Crystal & Space group & Case & Theory & Energy to exchange two nearby atoms [eV] \\
\hline
orthorhombic Sc$_7$Rh$_2$Se$_2$ & Imm2 & Sc and Se on each other's sites, charge: 0 & ML-r²SCAN & 2.9 \\
monoclinic NaTlNiF$_6$ & P2$_1$ & Ni and Tl on each other's sites, charge: 0 & ML-r2SCAN+U & 0.6 \\